Estimated by a model fitted to DFT

crystal, system, functional, binding energy (positive if they attract) (Se_O(0) + W_Hf(+1) → Se_O–W_Hf(+1)) [eV]
polar orthorhombic HfO2, Se_O-W_Hf complex, ML-estimated HSE06, 0.75